Estimated by a model fitted to DFT

Formula & Case & Functional & Migration barrier [eV] \\
\hline
SiC & Ba on interstitial sites with charge +2, 4H & ML-r2SCAN & 2.28 \\